formula, space group, method, hole mass [m_e]
triclinic Sb₁₂H₁₀Cl₂N₂, P-1, ML-r2SCAN+rVV10, 0.72
monoclinic CaMnAgMoO₆, P2₁/c, ML-r2SCAN+U, 2.82
Li2PuTeO6, R3, ML-DFT (r2SCAN), 6.0
olivine-type CoCaGeO₄, -, ML-r2SCAN+U, 9.7
EuGa3(BO3)4, C2, ML-DFT (r2SCAN), 5.9
orthorhombic NH₄AlGeO₄, Pna2₁, ML-DFT (r2SCAN), 8.7
triclinic C₂₀F₁₄O₂, P-1, ML-r2SCAN+rVV10, 5.6
monoclinic NaSr₃MoO₆, C2/c, ML-r2SCAN+U, 9.6